Estimates, from a fitted model

For each compound: ML-estimated band gap [electronvolts]; ML-estimated thermal conductivity [W/(m K)]; ML-estimated highest phonon frequency [cm⁻¹]
KTa3Al4CuO15 = 3.19 2.61 995
BiI0.28Br0.72 = 0.19 0.60 144
K1.2Cs0.8TiBr6 = 1.70 0.493 275
Al0.16Ga0.84Sb = 0.90 12.3 322
C2/c Li2HfMo3O12 = 3.65 2.50 937
GaSb0.86As0.14 = 0.64 10.4 245
Cmc21 Y3InS6 = 2.47 1.72 356
In2FeS3.81Se0.19 = 1.39 2.08 367
MgLi2GeS4 = 3.43 4.25 446
Mg0.91Co0.09SiN2 = 4.11 13.9 998
Rb2TiBr2Cl4 = 1.95 0.58 349
Yb(SbSe2)2 = 0.63 0.81 209
Hg2AgAlSe4 = 0.97 0.499 361
Cr0.4Yb0.6H4I3O11 = 2.84 1.24 1898
Ba4Bi3ClO8 = 3.06 1.09 627
CaCrSeF = 1.37 3.54 352
Sr5Si5.6Ge2.4O21 = 6.07 1.83 1071
NdCaPO = 1.91 2.97 432
Cs2Ca3O4 = 4.69 1.76 498
BaS7As4 = 2.17 0.89 404
Ag2ZrSe2Te = 0.71 0.366 238
AgSb(PS3)2 = 1.99 1.00 543
Bi0.94B0.06MnO5As = 2.77 1.68 919
BaCdGeSe4 = 2.55 0.80 297